Surrogate-model predictions

When AlP(110) covered by Al(111) is calculated with ML-estimated r2SCAN+rVV10 (remark: this method failed a lab check: work of separation), the work of separation per unit area is 1 J m⁻².

We ran ML-estimated r2SCAN+rVV10 on PdSi(101) covered by V₃Ge(100) and found that its work of separation per unit area is 3.4 J m⁻².

When Pm-3m KTaO3(110) on P-4m2 HgCdTe2(100) [zincblende (110)] is calculated with ML-estimated r2SCAN+rVV10, the work of separation per unit area is 0.5 J m⁻².

When hexagonal MoS₂(0001) covered by LiBr(110) is calculated with ML-estimated r2SCAN+rVV10, the work of separation per unit area is 0.2 J m⁻².

When Sb(0001) covered by RuO₂(110) is calculated with ML-estimated r2SCAN+rVV10, the work of separation per unit area is 1 J m⁻².

We ran ML-estimated r2SCAN+rVV10 on GaP(100) covered by Ir(111) (remark: this method failed a lab check: work of separation) and found that its work of separation per unit area is 3.7 J m⁻².

We ran ML-estimated r2SCAN+rVV10 on Fm-3m Al(111) on Imm2 Cu2GeTe3(010) and found that its work of separation per unit area is 0.9 J m⁻².

When Pt₂Ge(101̄1) covered by LaSn₃(100) is calculated with ML-estimated r2SCAN+rVV10, the work of separation per unit area is 2.7 J m⁻².

We ran ML-estimated r2SCAN+rVV10 on KBr(100) covered by Ni₃P(110) (remark: this method failed a lab check: work of separation) and found that its work of separation per unit area is 0.4 J m⁻².

When hexagonal Si₃N₄(101̄0) covered by Bi₂Te₂S(0001) is calculated with ML-estimated r2SCAN+rVV10, the work of separation per unit area is 0.7 J m⁻².

When Cu₃Ge(100) covered by Ti(0001) is calculated with ML-estimated r2SCAN+rVV10, the work of separation per unit area is 3.8 J m⁻².

When PbSe(110) covered by Ta₆S(101̄) is calculated with ML-estimated r2SCAN+rVV10 (remark: this method failed a lab check: work of separation), the work of separation per unit area is 2 J m⁻².

We ran ML-estimated r2SCAN+rVV10 on TaGe₂(0001) covered by cubic La(111) and found that its work of separation per unit area is 2.8 J m⁻².

When P4/mmm MnGa(001) on P212121 BaGeO3(001) is calculated with ML-estimated r2SCAN+rVV10 (remark: this method failed a lab check: work of separation), the work of separation per unit area is 0.9 J m⁻².

We ran ML-estimated r2SCAN+rVV10 on Fm-3m Th(100) on Pm-3m YMg(100) and found that its work of separation per unit area is 1.8 J m⁻².

When TmIn₃(100) covered by YP(100) is calculated with ML-estimated r2SCAN+rVV10, the work of separation per unit area is 1.3 J m⁻².

We ran ML-estimated r2SCAN+rVV10 on SiC₂N₄(111) covered by AlF₃(0001) and found that its work of separation per unit area is 1 J m⁻².

When LiTa₃O₈(110) covered by Hf(101̄0) is calculated with ML-estimated r2SCAN+rVV10 (remark: this method failed a lab check: work of separation), the work of separation per unit area is 2.7 J m⁻².

When MoP(101̄1) covered by Y₅Ge₃(101̄0) is calculated with ML-estimated r2SCAN+rVV10, the work of separation per unit area is 3.4 J m⁻².

When Ca₄Bi₂O(001) covered by monoclinic Ga₂O₃(100) is calculated with ML-estimated r2SCAN+rVV10, the work of separation per unit area is 0.7 J m⁻².

We ran ML-estimated r2SCAN+rVV10 on Cmc21 WP2(010) on 6H SiC(10-10) (remark: this method failed a lab check: work of separation) and found that its work of separation per unit area is 3.5 J m⁻².

When TcP₃(100) covered by Ti₃SiC₂(0001) is calculated with ML-estimated r2SCAN+rVV10 (remark: this method failed a lab check: work of separation), the work of separation per unit area is 5 J m⁻².

When P63/mcm Zr5Si3(10-11) on I4/mcm RbN3(100) is calculated with ML-estimated r2SCAN+rVV10 (remark: this method failed a lab check: work of separation), the work of separation per unit area is 1 J m⁻².

When P21/c LaTaO4(100) on P-4m2 Ga2AsP(112) [zincblende (110)] is calculated with ML-estimated r2SCAN+rVV10, the work of separation per unit area is 0.9 J m⁻².